formula, symmetry, system, theory, remark, result
sodium zinc tin oxide (Na2ZnSnO4), P2/m, -, ML-HSE06, -, formation energy -1.66 eV/atom
Cs2MnAl7As5Se5, Ibam, (010) surface, ML-r2SCAN, -, ionization potential 2.59 eV
NiCo(TeO3)2, C2, -, ML-r2SCAN+U, -, hole mass 5.7 m_e
Ge3PbSe2S2, Pm-3m, -, ML-r2SCAN+rVV10, -, bulk modulus 63 GPa
Al10Si2O19, Pm, -, ML-r2SCAN+rVV10, -, bulk modulus 116 GPa
LaTa3O6, P63/mcm, -, ML-HSE06, without LO-TO splitting, highest zone-center phonon 706 cm-1
Re(0001)/CaO(001) stack, -, -, ML-r2SCAN+rVV10 with HSE06 band edges, -, electron barrier 2.47 eV
KBaGeNbO6, F-43m, (110) surface plane, ML-r2SCAN, -, surface energy 1.04 J/m2
a-SiO2/a-HfO2 heterostructure with a ternary oxide interlayer of 75 cation% Rb and 25 cation% Sr, -, -, ML-r2SCAN, a learned potential made the glass; this method failed a lab check; the HfO2 is largely crystalline, threshold shift -2.014 V
NiSb2Se4, I-4, -, ML-DD-r2SCANH with spin-orbit coupling, -, predicted band gap 0.93 eV
Si0.46875Ge0.53125/Ge on Si0.75Ge0.25(110), -, -, ML-HSE06+SOC, this method failed a lab check, hole barrier from the first layer into the second -0.51 eV
Ba2CoNiSn2Ir2, P21, -, ML-r2SCAN+rVV10, -, formation energy -0.34 eV/atom
Hf3InBMo3P10, Cmm2, -, ML-r2SCAN, -, formation energy -0.73 eV/atom
Ga(Fe2PO2)Cl·Fe2O, Pbca, -, ML-r2SCAN+U+rVV10, -, hole mass 7.3 m_e
palladium telluride (Pd5Te3), R3, -, ML-r2SCAN, -, shear modulus 22.1 GPa
SrSO3, P21/m, "vacant oxygen site (VO), growth conditions giving the lowest defect formation energy", ML-r2SCAN with HSE06 band edges, further charges may be stable, formation energy with Fermi level in mid gap 1.38 eV
Ti3SiC2 deposited on CdSe(10-10), -, -, ML-r2SCAN, -, interface energy -1.40 J/m²
V-Ni-Rh compound VNi2Rh6, C2/m, (10-1) surface plane, ML-r2SCAN, -, work function 4.66 eV
Sn2TeS, P21/m, (10-2) surface plane, ML-r2SCAN+rVV10, -, ionization potential 4.52 eV
a-Al0.9Sc0.1O1.5 deposited on 3C-SiC, -, -, ML-r2SCAN with hybrid band edges, a learned potential made the glass; this method failed a lab check, electron barrier 2.57 eV
amorphous Te71Ga21Se8, -, -, ML-r2SCAN with HSE06's shift, a learned potential made the glass; this method failed a lab check, predicted Tauc gap 0.67 eV
ZnSnAsP, I212121, -, ML-r2SCAN+rVV10, without LO-TO splitting, highest zone-center phonon 329 cm-1
potassium lutetium zinc sulfide (KLuZnS3), Cmcm, -, ML-r2SCAN, -, predicted band gap 3.12 eV
amorphous Si75B13W12, -, -, ML-r2SCAN, a learned potential made the glass; the modulus is about 15% above a fully relaxed glass's, Young's modulus 114 GPa